{"compound": "MgPbCl4", "space_group": "P4/mmm", "method": "ML-r²SCAN shifted to the HSE06 gap + spin-orbit coupling", "Abbe number": 20.5}
{"compound": "LiHgAsS4", "space_group": "I-4", "method": "ML-r²SCAN+rVV10 shifted to the HSE06 gap", "Abbe number": 10.7}
{"compound": "rubidium indium aluminum fluoride RbInAl₂F₈", "space_group": "R3̄", "method": "ML-r²SCAN+rVV10 shifted to the HSE06 gap", "Abbe number": 36.1}
{"compound": "CdSbAsO₆", "space_group": "P3̄1c", "method": "ML-r²SCAN shifted to the HSE06 gap", "Abbe number": 38.7}
{"compound": "antimony(V) fluoride", "space_group": "C2/c", "method": "ML-r²SCAN+rVV10 shifted to the HSE06 gap", "Abbe number": 75}
{"compound": "ordered SrSe₀.₅S₀.₅", "space_group": "I4₁/amd", "method": "ML-r²SCAN+rVV10 shifted to the HSE06 gap", "Abbe number": 16.1}
{"compound": "copper beryllium tin oxide CuBeSnO₄", "space_group": "Imma", "method": "ML-r²SCAN shifted to the HSE06 gap", "Abbe number": 27.3}
{"compound": "Sr₆N₃Cl₂H", "space_group": "P3̄m1", "method": "ML-r²SCAN shifted to the HSE06 gap", "Abbe number": 9.6}
{"compound": "Fr2SrTa2O7", "space_group": "I4/mmm", "method": "ML-r²SCAN shifted to the HSE06 gap", "Abbe number": 32.8}
{"compound": "Ni2ZnWN4", "space_group": "I-42m", "method": "ML-r²SCAN shifted to the HSE06 gap", "Abbe number": 7.5}
{"compound": "sodium nickel hafnium fluoride Na₂NiHfF₈", "space_group": "Cmmm", "method": "ML-r²SCAN+U shifted to the HSE06 gap", "Abbe number": 80}
{"compound": "NaTlSiO₄", "space_group": "Cm", "method": "ML-r²SCAN shifted to the HSE06 gap", "Abbe number": 21.6}
{"compound": "LiFeH₄P₄O₁₄", "space_group": "P1̄", "method": "ML-r²SCAN+U+rVV10 shifted to the HSE06 gap", "Abbe number": 43.7}
{"compound": "YSc₃Ge₂Te₃SeS₄", "space_group": "P1̄", "method": "ML-r²SCAN+rVV10 shifted to the HSE06 gap", "Abbe number": 6.6}
{"compound": "silver molybdenum oxide Ag₆Mo₁₀O₃₃", "space_group": "P1̄", "method": "ML-r²SCAN shifted to the HSE06 gap", "Abbe number": 12.5}
{"compound": "potassium lead fluoride KPb₂F₅", "space_group": "Immm", "method": "ML-r²SCAN shifted to the HSE06 gap", "Abbe number": 34.0}
{"compound": "Cs2ZnAg2Sn2HgS8", "space_group": "C2/c", "method": "ML-r²SCAN+rVV10 shifted to the HSE06 gap", "Abbe number": 10.5}
{"compound": "Ge₆H₁₂CuN₂O₈", "space_group": "Fdd2", "method": "ML-r²SCAN+rVV10 shifted to the HSE06 gap", "Abbe number": 38.8}
{"compound": "Se13H9ClO4", "space_group": "P21", "method": "ML-r²SCAN+rVV10 shifted to the HSE06 gap", "Abbe number": 8.2}
{"compound": "lanthanum terbium tin oxide La₃TbSn₄O₁₄", "space_group": "Pm", "method": "ML-r²SCAN shifted to the HSE06 gap", "Abbe number": 39.1}
{"compound": "ordered Ba₀.₂₅Ca₀.₇₅S", "space_group": "P6₃/mmc", "method": "ML-r²SCAN+rVV10 shifted to the HSE06 gap", "Abbe number": 17.9}
{"compound": "C₁₃H₁₃F₂PO₅", "space_group": "P1̄", "method": "ML-r²SCAN+rVV10 shifted to the HSE06 gap", "Abbe number": 21.6}
{"compound": "potassium thallium scandium fluoride KTl₂Sc₃F₁₂", "space_group": "R3̄m", "method": "ML-r²SCAN shifted to the HSE06 gap + spin-orbit coupling", "Abbe number": 46.4}
{"compound": "cesium lead chromium oxide Cs₂PbCr₃O₁₂", "space_group": "R3̄m", "method": "ML-r²SCAN shifted to the HSE06 gap", "Abbe number": 13.2}